Surrogate-model predictions

At the ML-estimated r²SCAN+rVV10 level, cubic Ag(100) deposited on cubic TbMg(100) shows a separation work of 2.33 J m-2.